Machine-learning estimates for known or invented materials (not first-principles results):

We ran ML-DFT-r2SCAN on Ti5SnSb2 (I-4, tetragonal) and found that its cohesive energy is 4.50 eV atom⁻¹.
We ran ML-DFT-r2SCAN on RbThF5 (Pbcm, orthorhombic) and found that its cohesive energy is 5.64 eV atom⁻¹.